Learned estimates of DFT results (not calculations):

CsP2S7Sc in C2, no. 5; ML-r²SCAN+rVV10; VB1–VB2 splitting 0.139 eV